Rough figures, taken from calculations and perturbed at random

With approximate HSE06, we obtain for the complex formed by aluminum replacing zirconium and calcium replacing zirconium in monoclinic ZrO₂ (remark: the host may rearrange around Al_Zr–Ca_Zr(0); the host may rearrange around Al_Zr–Ca_Zr(-1)) a (0/1−) defect level above the top of the valence band of 0.96 eV.